Estimates for ideal, clean interfaces

ML-predicted r2SCAN+rVV10 predicts that I41/amd WB(001) on F-43m CdTe(100) (remark: this method failed a lab check: work of separation) has a W_sep of 1.25 J/m2.

ML-predicted r2SCAN+rVV10 predicts that a film of cubic LaPd3(100) on tetragonal AgGaS2(101) (remark: this method failed a lab check: work of separation) has a W_sep of 2 J/m2.

ML-predicted r2SCAN+rVV10 predicts that P42/n Hf3Ge(110) on Fd-3m Si(110) (remark: this method failed a lab check: work of separation) has a W_sep of 3.93 J/m2.

ML-predicted r2SCAN+rVV10 gives P63/mmc PtSn(10-10) on I4/mcm TlInTe2(110) (remark: this method failed a lab check: work of separation) a W_sep of 1.09 J/m2.

ML-predicted r2SCAN+rVV10 gives a film of tetragonal MnAl(001) on trigonal GeO2(10-10) (remark: this method failed a lab check: work of separation) a W_sep of 2.98 J/m2.

ML-predicted r2SCAN+rVV10 gives a film of cubic PmPo(100) on rhombohedral NaTlO2(10-14) (remark: this method failed a lab check: work of separation) a W_sep of 1.51 J/m2.

ML-predicted r2SCAN+rVV10 gives a film of zinc-blende AgI(111)B on hexagonal WS2(0001) a W_sep of 0.19 J/m2.

ML-predicted r2SCAN+rVV10 gives P63mc Ru7B3(0001) on P42/nmc ZrO2(101) (remark: this method failed a lab check: work of separation) a W_sep of 2.19 J/m2.

ML-predicted r2SCAN+rVV10 gives a film of orthorhombic Ag2O3(110) on cubic BaF2(111) a W_sep of 0.73 J/m2.

ML-predicted r2SCAN+rVV10 gives a film of monoclinic Zn2V2O7(110) on tetragonal BaSe3(100) a W_sep of 0.63 J/m2.

ML-predicted r2SCAN+rVV10 gives Pm-3m Cu3Au(100) on Fm-3m TiN(100) a W_sep of 1.98 J/m2.

ML-predicted r2SCAN+rVV10 predicts that I4/mmm NbPd3(001) on Fm-3m LaMg3(111) has a W_sep of 2.84 J/m2.

ML-predicted r2SCAN+rVV10 gives a film of trigonal Sc2C(0001) on foordite SnNb2O6(100) (remark: this method failed a lab check: work of separation) a W_sep of 1.49 J/m2.

ML-predicted r2SCAN+rVV10 predicts that P63mc Ru7B3(10-10) on Pm-3m TiIr3(100) has a W_sep of 5.23 J/m2.

ML-predicted r2SCAN+rVV10 predicts that a film of orthorhombic Pt3Ge2(100) on orthorhombic CuTe(001) has a W_sep of 1.22 J/m2.

ML-predicted r2SCAN+rVV10 predicts that a film of L12 VRh3(111) on CsCl-type ErMg(111) has a W_sep of 3.69 J/m2.

ML-predicted r2SCAN+rVV10 predicts that a film of defect chalcopyrite ZnIn2Te4(100) on spinel ZnRh2O4(100) has a W_sep of 1.38 J/m2.

ML-predicted r2SCAN+rVV10 predicts that P-3m1 Ge2As2Te5(0001) on Fm-3m Rb2PtCl6(111) has a W_sep of 0.29 J/m2.

ML-predicted r2SCAN+rVV10 predicts that a film of tetragonal TaRu(101) on B2 NdHg(110) has a W_sep of 2.88 J/m2.

ML-predicted r2SCAN+rVV10 gives a film of hexagonal VB2(10-12) on hexagonal MgB2(10-11) a W_sep of 3.29 J/m2.

ML-predicted r2SCAN+rVV10 predicts that P4/mbm Ta3B2(110) on P213 RhSi(111) has a W_sep of 4.77 J/m2.

ML-predicted r2SCAN+rVV10 predicts that a film of D0a Cu3Al(100) on orthorhombic P(010) (remark: this method failed a lab check: work of separation) has a W_sep of 1.04 J/m2.

ML-predicted r2SCAN+rVV10 gives a film of cubic ScPd3(111) on cubic NaCl(100) (remark: this method failed a lab check: work of separation) a W_sep of 0.59 J/m2.

ML-predicted r2SCAN+rVV10 gives a film of β-Li3Sb(111) on cubic PbTe(111) a W_sep of 0.99 J/m2.

ML-predicted r2SCAN+rVV10 predicts that the interface between CuAu(101) and Zr-terminated SrZrO3(101) (remark: this method failed a lab check: a work of adhesion's change between two substrates) has a W_sep of 0.95 J/m2.

ML-predicted r2SCAN+rVV10 predicts that I23 Bi12GeO20(100) on P42/mcm AgTaF6(001) has a W_sep of 0.79 J/m2.

ML-predicted r2SCAN+rVV10 gives a film of trigonal CaIr2P2(10-10) on orthorhombic CaH2(100) a W_sep of 1.49 J/m2.

ML-predicted r2SCAN+rVV10 gives a film of tetragonal Sn(101) on tetragonal TiAl3(001) a W_sep of 2.36 J/m2.

ML-predicted r2SCAN+rVV10 predicts that a film of orthorhombic Ba2PdF6(100) on tetragonal LaOBr(001) has a W_sep of 0.91 J/m2.

ML-predicted r2SCAN+rVV10 gives a film of CrSi2-type TaGe2(10-10) on tetragonal FePd(001) a W_sep of 4.07 J/m2.

ML-predicted r2SCAN+rVV10 predicts that a film of orthorhombic Sr3Sn2O7(100) on tetragonal Cu2ZnSiTe4(001) has a W_sep of 0.82 J/m2.

ML-predicted r2SCAN+rVV10 predicts that a film of CaF2-type NiSi2(111) on monoclinic Ga2Se3(010) (remark: this method failed a lab check: work of separation) has a W_sep of 0.77 J/m2.